Estimates for ideal, clean interfaces

| formula | theory | remark | result |
|---|---|---|---|
| Pm-3m SrHg(100) on Cmc21 Bi2SiO5(100) | ML-predicted r2SCAN+rVV10 | this method failed a lab check: work of separation | work of separation (WoS) 2.54 J/m2 |
| P4/nmm HfSiS(001) on Pm-3n W(100) | ML-predicted r2SCAN+rVV10 | - | work of separation (WoS) 2.62 J/m2 |
| I4/mmm WSi2(101) on P212121 BaGeO3(001) | ML-predicted r2SCAN+rVV10 | this method failed a lab check: work of separation | work of separation (WoS) 0.79 J/m2 |
| Fm-3m Rb2PtCl6(100) on P42/mnm SnO2(100) | ML-predicted r2SCAN+rVV10 | - | work of separation (WoS) 0.23 J/m2 |
| AgGaSe2 (103) deposited on LiRhO2 (0001) | ML-predicted r2SCAN+rVV10 | - | work of separation (WoS) 0.49 J/m2 |
| Ta2C (01−12) (anti-CdI2 structure) covered by Ag (111) | ML-predicted r2SCAN+rVV10 | this method has passed no lab check, and failed one on pairs that react | interfacial cleavage energy 2.46 J/m2 |
| Cmcm CaAg(010) on I4/mmm Y2BiO2(101) | ML-predicted r2SCAN+rVV10 | - | work of separation (WoS) 1.4 J/m2 |
| Pd3Sn (111) deposited on InBi (102) | ML-predicted r2SCAN+rVV10 | - | work of separation (WoS) 1.6 J/m2 |
| Pnma Ru4Si3(001) on Fm-3m KF(100) | ML-predicted r2SCAN+rVV10 | this method failed a lab check: work of separation | work of separation (WoS) 0.45 J/m2 |
| Pm-3m Cu3Au(111) on P312 SrGeTeO6(11-20) | ML-predicted r2SCAN+rVV10 | this method failed a lab check: work of separation | work of separation (WoS) 1.74 J/m2 |
| O-terminated PdCoO2 (0001) (delafossite structure) covered by Sr (111) | ML-predicted r2SCAN+rVV10 | this method has passed no lab check, and failed one on pairs that react | interfacial cleavage energy 4.67 J/m2 |
| R-3m Th3N4(0001) on Fddd BaAu2P4(011) | ML-predicted r2SCAN+rVV10 | - | work of separation (WoS) 1.27 J/m2 |
| RbErO2 (0001) deposited on LaYO3 (100) | ML-predicted r2SCAN+rVV10 | - | work of separation (WoS) 0.26 J/m2 |
| Ti2C (111) deposited on Ba4Ta2O9 (0001) | ML-predicted r2SCAN+rVV10 | this method failed a lab check: work of separation | work of separation (WoS) 0.76 J/m2 |
| CdSnAs2 (110) deposited on NaH (100) | ML-predicted r2SCAN+rVV10 | - | work of separation (WoS) 0.33 J/m2 |
| Cr (100) deposited on SrZn2P2 (0001) | ML-predicted r2SCAN+rVV10 | this method failed a lab check: work of separation | work of separation (WoS) 2.1 J/m2 |
| TaB (101) (CrB structure) covered by Tl (0001) | ML-predicted r2SCAN+rVV10 | this method has passed no lab check, and failed one on pairs that react | interfacial cleavage energy 1.76 J/m2 |
| Fm-3m Rh(110) on I4/mcm Fe2B(101) | ML-predicted r2SCAN+rVV10 | - | work of separation (WoS) 4.31 J/m2 |
| YCu5 (0001) deposited on Cu3Ge (100) | ML-predicted r2SCAN+rVV10 | - | work of separation (WoS) 3.01 J/m2 |
| YZn (110) deposited on Mo3Si (100) | ML-predicted r2SCAN+rVV10 | - | work of separation (WoS) 3.23 J/m2 |
| Fm-3m CsF(100) on R-3m AgScO2(01-12) | ML-predicted r2SCAN+rVV10 | - | work of separation (WoS) 0.62 J/m2 |
| Nb2GaC (0001) deposited on Co2AlSi2 (0001) | ML-predicted r2SCAN+rVV10 | - | work of separation (WoS) 4.28 J/m2 |
| P63/mmc Ho(10-11) on Fm-3m YH2(110) | ML-predicted r2SCAN+rVV10 | - | work of separation (WoS) 1.97 J/m2 |
| Ca-terminated CaTiO3 (010) (orthorhombic perovskite structure) covered by Ru (0001) | ML-predicted r2SCAN+rVV10 | this method failed a lab check: a work of adhesion's change between two substrates | interfacial cleavage energy 1.11 J/m2 |